Estimated by a model fitted to DFT

ML-estimated r2SCAN+rVV10 run on Re(10-11) [P63/mmc] on Fe3Al2Si4(010) [Cmcm] finished: work of separation = 4.15 J/m²
ML-estimated r2SCAN+rVV10 run on InAs(111)A [F-43m] on Mg4Ta2O9(0001) [P-3c1] finished: work of separation = 0.65 J/m²
ML-estimated r2SCAN+rVV10 run on AgScO2(01-12) [R-3m] on PbClF(001) [P4/nmm] finished: work of separation = 0.46 J/m²
ML-estimated r2SCAN+rVV10 run on TbMg(100) [Pm-3m] on CaS(100) [Fm-3m] (remark: this method failed a lab check: work of separation) finished: work of separation = 0.96 J/m²
ML-estimated r2SCAN+rVV10 run on TaMoN(001) [P4/nmm] on BAs(100) [F-43m] (remark: this method failed a lab check: work of separation) finished: work of separation = 1.56 J/m²
ML-estimated r2SCAN+rVV10 run on NiSi(111) [Pnma] on Li(100) [Im-3m] finished: work of separation = 2.42 J/m²
ML-estimated r2SCAN+rVV10 run on film of Mo(110) on RhSi(001) (remark: this method has passed no lab check, and failed one on pairs that react) finished: work of separation = 4.16 J/m²
ML-estimated r2SCAN+rVV10 run on Ni3Si(100) [Pm-3m] on Ge4As2Te7(0001) [R-3m] (remark: this method failed a lab check: work of separation) finished: work of separation = 2.23 J/m²
ML-estimated r2SCAN+rVV10 run on P6222 NbGe2(10-10) on R-3m PtCoO2(01-12) finished: work of separation = 2.53 J/m²
ML-estimated r2SCAN+rVV10 run on Pm-3n Mo3Ga(110) on Im-3 IrAs3(110) (remark: this method failed a lab check: work of separation) finished: work of separation = 3.81 J/m²
ML-estimated r2SCAN+rVV10 run on MgMoN2(10-10) [P63/mmc] on GeTe(11-20) [R3m] finished: work of separation = 1.28 J/m²
ML-estimated r2SCAN+rVV10 run on P42/mnm V8N(100) on Fd-3m TiW(100) [bcc (100)] finished: work of separation = 4.75 J/m²
ML-estimated r2SCAN+rVV10 run on P4/mbm Nb3B2(111) on Fm-3m Ir2P(111) finished: work of separation = 4.48 J/m²
ML-estimated r2SCAN+rVV10 run on film of Pt(111) on Sr-ended SrMoO3(001) (remark: this method has passed no lab check, and failed one on pairs that react) finished: work of separation = 1.99 J/m²
ML-estimated r2SCAN+rVV10 run on ThN(100) [Fm-3m] on Ir2Si(010) [Pnma] finished: work of separation = 3.24 J/m²
ML-estimated r2SCAN+rVV10 run on TiW(100) [Fd-3m] [bcc (100)] on CuI(11-20) [P63mc] (remark: this method failed a lab check: work of separation) finished: work of separation = 1.83 J/m²